* CuZn(110)/rutile-type ZnF$_{2}$(110) interface: ML-r2SCAN+rVV10 with HSE06 band edges Schottky barrier height for electrons 1.3 eV
* Cd$_{3}$Sb$_{12}$Te$_{17}$Ti in P-3m1: ML-r2SCAN+rVV10 bulk modulus 36 GPa
* Fe$_{2}$Sc$_{2}$Se$_{8}$Sr$_{2}$V in P2$_{1}$/m: ML-DFT (r2SCAN) predicted VBM–CBM gap 0.3 eV
* CuIr$_{5}$Ti$_{6}$ in Immm: ML-DFT (r2SCAN) unscreened plasma frequency 3.7 eV
* tetragonal Sn(101)/orthorhombic Ag$_{2}$BaSnS$_{4}$(010) stack: ML-r2SCAN+rVV10 with HSE06 band edges (remark: this method failed a lab check) Schottky barrier height for electrons 0.8 eV
* film of orthorhombic GeAsSe(001) on orthorhombic ZnSiN$_{2}$(010): ML-r2SCAN+rVV10 with HSE06 band edges hole barrier from the film into the substrate 0.3 eV
* interface of LaScO$_{3}$ with SrZr$_{x}$Sn$_{1-x}$O$_{3}$ (x = 0.5) on a (001) BaHf$_{0.5}$Sn$_{0.5}$O$_{3}$ substrate: an ML model of a dielectric-dependent hybrid + spin-orbit coupling (remark: this method failed a lab check) hole barrier from the first layer into the second layer 0.6 eV
* Ga$_{2}$MgS$_{4}$ in Fd-3m: ML-DFT (r2SCAN) shear modulus G 32 GPa
* Cu$_{2}$Li$_{2}$Si(10-17) surface in R-3m: ML-DFT (r2SCAN) workfunction 3.2 eV
* C$_{6}$H$_{14}$I$_{2}$MnN$_{2}$S$_{4}$ in P2$_{1}$: ML-r2SCAN+rVV10 E$_{form}$ -0.2 eV/atom
* Li4Cu3Ti5O16 in P21: ML-r2SCAN+U shear modulus G 69 GPa
* BaCuInSe3 in C2/m: ML-r2SCAN+rVV10 E$_{form}$ -1.1 eV/atom
* film of tetragonal Ba$_{3}$In$_{2}$O$_{6}$(001) on orthorhombic InGaN$_{2}$(100) [wurtzite (11-20)]: ML-r2SCAN+rVV10 with HSE06 band edges hole barrier from the film into the substrate -1.2 eV
* K$_{2}$O$_{2}$Pt in Immm, V$_{\mathrm{Pt}}$[0], Pt-rich: ML-DFT (r2SCAN) defect formation enthalpy ΔH$_{f}$ 2.2 eV
* interface of GaAs$_{1-x}$Sb$_{x}$ (x = 0.625) with In$_{x}$Al$_{1-x}$As (x = 0.0625) on a (001) GaP$_{0.8125}$Sb$_{0.1875}$ substrate: ML-HSE06 + spin-orbit coupling (remark: this method failed a lab check) electron barrier from the first layer into the second layer -0.1 eV
* monolayer BiOBr on Cu3Au(111): ML-r2SCAN+rVV10 with HSE06 band edges (remark: this method failed a lab check) Schottky barrier height for electrons -0.3 eV
* a-Sr$_{28}$Ag$_{19}$Te$_{53}$: ML-r2SCAN+rVV10 (remark: a learned potential made the glass) dens. 5.6 g cm⁻³
* B$_{2}$NiO$_{6}$Ti(10-14) surface in R-3: ML-DFT (r2SCAN) specific surface energy 0.9 J/m²
* BiKO$_{6}$Si$_{2}$(111) surface in Fmm2: ML-RPBE DFT-RPBE adsorption energy E$_{ads}$ of N 2.2 eV
* Ir(110)–monolayer GeSe interface: ML-r2SCAN+rVV10 unrelaxed work of separation W$_{sep}$ 4.3 J/m²
* Ir$_{19}$La$_{5}$P$_{12}$ in P-62m: ML-DFT (r2SCAN) E$_{form}$ -0.9 eV/atom
* amorphous Mg61Si30Ti9 oxide: ML-DFT (r2SCAN) (remark: a learned potential made the glass) energy of formation (E$_{form}$) -3.0 eV/atom
* film of tetragonal BiOCl(001) on tetragonal BaSrTi$_{2}$O$_{6}$(110) [perovskite (100)]: ML-r2SCAN+rVV10 with HSE06 band edges hole barrier from the film into the substrate -1.9 eV
* a-Ge$_{29}$Si$_{10}$Te$_{37}$Se$_{24}$: an ML model of a learned potential dens. 4.6 g cm⁻³
* CaNb4NO12 in P1: ML-r2SCAN+U bulk modulus 115 GPa
* interface of In$_{0.3125}$Ga$_{0.6875}$As$_{0.4375}$P$_{0.5625}$ with GaAs on a (001) GaAs substrate: ML-HSE06 + spin-orbit coupling (remark: this method failed a lab check) hole barrier from the first layer into the second layer -0.2 eV
* Ce2BeSbBO7 in Cc: ML-DFT (r2SCAN) E$_{form}$ -2.9 eV/atom
* AsBeFSr in P4/nmm: ML-DFT (r2SCAN) average linear thermal expansion coefficient at 300 K 14 ×10⁻⁶ K⁻¹
* AlF$_{12}$LaMn$_{2}$ in P2$_{1}$/c: ML-r2SCAN+U and HSE06 ε$_{inf}$ 2.3
* CoSr on amorphous SiO2: ML-DFT (r2SCAN) (remark: a learned potential made the glass) unrelaxed work of separation 2.2 J/m²
* Nb$_{2}$O$_{6}$Ra(110) surface in Pbam: ML-r2SCAN+rVV10 specific surface energy 1.1 J/m²
* AlEu$_{2}$Sn in R3m: ML-r2SCAN+rVV10 predicted VBM–CBM gap 0.0 eV